VSi₂ on an α-Ga₂O₃(0001) substrate; ML-r²SCAN with HSE06 band edges (remark: this method failed a lab check); Ec − EF at the interface 0.3 eV
YPb2 on 6H-SiC(0001); ML-r²SCAN with HSE06 band edges (remark: this method failed a lab check); Ec − EF at the interface 1.1 eV
ScAg on an AlAs(110) substrate; ML-r²SCAN with HSE06 band edges (remark: this method failed a lab check); Ec − EF at the interface 0.6 eV
Hf₂Ga₃ on a 4H-SiC(0001̄) substrate; ML-r²SCAN with HSE06 band edges (remark: this method failed a lab check); Ec − EF at the interface 1.3 eV
Sc₅Si₃ on a c-BN(001) substrate; ML-r²SCAN with HSE06 band edges (remark: this method failed a lab check); Ec − EF at the interface 3.2 eV
YAu on an InAlAs₂(001) substrate; ML-r²SCAN with HSE06 band edges (remark: this method failed a lab check); Ec − EF at the interface 0.2 eV
PtIn₂ on a ZnS(001) substrate; ML-r²SCAN with HSE06 band edges (remark: this method failed a lab check); Ec − EF at the interface 1.6 eV
Pd₂B on a ZnS(110) substrate; ML-r²SCAN with HSE06 band edges (remark: this method failed a lab check); Ec − EF at the interface 1.5 eV